Surrogate-model predictions for materials that may not exist (not first-principles results)

[ML-r2SCAN+rVV10] M-NdO4Ta, (001) surface plane (remark: 4f levels left out): ionization energy = 6.96 eV
[ML-r2SCAN+rVV10] ordered ThTe1.5Se0.5 (space group No. 11), (100) surface plane: ionization energy = 5.53 eV
[ML-r2SCAN] CaIn2P2 (space group No. 164), (0001) surface plane: ionization energy = 4.39 eV
[ML-r2SCAN+rVV10] BaHgTe2 (space group I4/mcm), (112) surface: ionization energy = 4.94 eV